a-GeZrO4/GaN gate stack; ML-r2SCAN with hybrid band edges (remark: a learned potential made the glass; this method failed a lab check); conduction-edge offset (insulator minus the semiconductor) 1.56 eV
PtIrAl7Mg2Sr (P-3m1, no. 164); ML-DFT (r2SCAN); estimated band-gap energy 0.00 eV
amorphous SiO2/HfO2 with a mixed-oxide dipole layer (75% Gd, 25% C); ML-DFT (r2SCAN) (remark: a learned potential made the glass; this method failed a lab check; the HfO2 is largely crystalline); change in threshold voltage -0.446 V
TiNi2Ga on Ga2AsP(110); ML-r2SCAN with HSE06 band edges (remark: this method failed a lab check); φ_Bn 0.91 eV
Ga2Au2La (I4/mmm, no. 139); ML-DFT (r2SCAN); E_form -0.75 eV/atom
a-Al–Si–Ca–O–N (23.6 at.% Al, 16.3 at.% Si, 3 at.% Ca, 29.1 at.% O and 28 at.% N); ML-r2SCAN+rVV10 (remark: a learned potential made the glass); mass density 2.99 g/cm³
Mo2Sr4RaBaO12 (P-1, no. 2); ML-r2SCAN+rVV10; E_form -2.89 eV/atom
Ti3Ta2Nb2 (C2/m), (023) surface; ML-DFT (r2SCAN); work function φ 4.46 eV
fcc metallic rhodium, dilute Ag impurity; ML-DFT (r2SCAN); solution energy relative to the elemental solute 1.13 eV
Pt6K2Te9 (P63/mcm, no. 193); ML-r2SCAN+rVV10; estimated band-gap energy 0.26 eV
Fe2CrMn5S10 (P-43m, no. 215); ML-DFT (r2SCAN); estimated band-gap energy 0.09 eV
a-Al–Ta–Zr–O (20 at.% Al, 9.5 at.% Ta, 5.6 at.% Zr and 64.9 at.% O); ML-r2SCAN+rVV10 (remark: a learned potential made the glass); energy of formation ΔE_f -3.23 eV/atom
Sc2Nd2CaO7 (Cc, no. 9); ML-DFT (r2SCAN); incompressibility 152 GPa
Ca2Ba2As2O (I4/mmm, no. 139); ML-r2SCAN and r2SCAN+rVV10; ε_∞ 7.43
Al2NiGd2Sr4O11 (C2/m, no. 12); ML-r2SCAN, quasi-harmonic to first order; r2SCAN-calculated average linear thermal expansivity at T = 300 K 10.9 ppm/K
GaScAg2S4 (I-4, no. 82), Vac_Sc^{0}, Sc-rich; ML-DFT (r2SCAN); defect formation energy 7.19 eV
β-Al0.5In0.25Ga1.25O3/β-Al0.5Ga1.5O3 heterojunction, strained to β-AlGaO3 (−201); an ML model of a dielectric-dependent hybrid + spin-orbit coupling (remark: this method failed a lab check); conduction-band offset (second layer minus the first layer) 0.14 eV
LaSc2N3 (P21/m), neutral N vacancy, N-rich; ML-DFT (r2SCAN); defect formation energy 2.28 eV
a-GeSbSe (atomic ratio Ge:Sb:Se = 25:29:46); ML-r2SCAN+rVV10 (remark: a learned potential made the glass); mass density 5.12 g/cm³
Ni2B contact to Si(110); ML-r2SCAN with HSE06 band edges (remark: this method failed a lab check); φ_Bn 0.53 eV
Bi2Se3(0001) (R-3m) grown on NiSi(111) (Pnma); ML-r2SCAN+rVV10 (remark: this method failed a lab check); separation work 1.15 J m⁻²
CsCdGaF6 (P-31c); ML-DFT (r2SCAN); hole effective mass m_p* 17.3 m_e
In2Zr2Si3Te (Cmcm, no. 63); ML-r2SCAN+rVV10; modulus of elasticity in shear 46.2 GPa
ML PdS2 contacted by Rh(111); ML-r2SCAN+rVV10 with HSE06 band edges (remark: this method failed a lab check); φ_Bn 0.80 eV